NbCrCaSrO₆ (space group Pc, #7) by ML-r2SCAN+U shifted to the HSE06 gap -> birefringence in the long-wavelength limit 0.0076
AlCu₂Sr₂ (space group Immm, #71) by ML-r²SCAN -> ε″ (interband, 3 eV) 4.84